Properties predicted by machine learning for possibly hypothetical materials (not simulated directly)

Compound, Symmetry, Functional, Lowest plasma frequency ω_p [eV]
Ca2Co2Sn2C, "C2/m, #12", ML-r2SCAN meta-GGA, 1.63
BaGd4Co2, P-1, ML-r2SCAN meta-GGA, 1.29
Sr3CaPt, "C2/c, #15", ML-r2SCAN+rVV10, 1.89
La2Pt2Cd, "Cmme, #67", ML-r2SCAN meta-GGA, 3.08
Ca6Ag5Zn, "Cmmm, #65", ML-r2SCAN meta-GGA, 5.51
Ba2PdAu4Ge3, "P-4m2, #115", ML-r2SCAN meta-GGA, 2.79
Ba2Pt2Bi3, "C2/m, #12", ML-r2SCAN+rVV10, 2.60
Hf6Co5Cu6Ni10, "C2/m, #12", ML-r2SCAN meta-GGA, 2.11